a-Lu0.8Hf0.2O1.6/1L-WSe2 interface by ML-r2SCAN with hybrid band edges (remark: a learned potential made the glass; this method failed a lab check) => electron barrier 2.34 eV
a-La0.7Ga0.3O1.5/4H-SiC interface by ML-r2SCAN with hybrid band edges (remark: a learned potential made the glass; this method failed a lab check) => electron barrier 0.18 eV
amorphous Hf2Nd2O7 on monolayer MoTe2 by ML-r2SCAN with hybrid band edges (remark: a learned potential made the glass; this method failed a lab check; 4f levels left out) => electron barrier 2.69 eV
a-Sc0.5Ti0.5O1.27N0.32/GaSb interface by ML-r2SCAN with hybrid band edges (remark: a learned potential made the glass; this method failed a lab check) => electron barrier 0.97 eV
amorphous Be0.9Sc0.1O1.05 on InAlAs2 by ML-r2SCAN with hybrid band edges (remark: a learned potential made the glass; this method failed a lab check) => electron barrier 2.91 eV
a-Pr0.6Sn0.4N1.13/1L-MoS2 interface by ML-r2SCAN with hybrid band edges (remark: a learned potential made the glass; this method failed a lab check; 4f levels left out) => electron barrier 1.26 eV
a-Sn0.9Al0.1O1.95/1L-WS2 interface by ML-r2SCAN with hybrid band edges (remark: a learned potential made the glass; this method failed a lab check) => electron barrier -1.68 eV
amorphous Al0.8Mg0.2O1.4 on GaP by ML-r2SCAN with hybrid band edges (remark: a learned potential made the glass; this method failed a lab check) => electron barrier 1.67 eV
a-Pr0.8Y0.2O1.09N0.27/4H-SiC interface by ML-r2SCAN with hybrid band edges (remark: a learned potential made the glass; this method failed a lab check; 4f levels left out) => electron barrier -0.35 eV
a-Ge0.7Hf0.3O1.71N0.19/InP interface by ML-r2SCAN with hybrid band edges (remark: a learned potential made the glass; this method failed a lab check) => electron barrier 1.81 eV
a-Zr0.5Si0.5O1.22N0.52/4H-SiC interface by ML-r2SCAN with hybrid band edges (remark: a learned potential made the glass; this method failed a lab check) => electron barrier 0.69 eV
a-Fe0.9Si0.1O1.13N0.28/GaN interface by ML-r2SCAN with hybrid band edges (remark: a learned potential made the glass; this method failed a lab check) => electron barrier 1.04 eV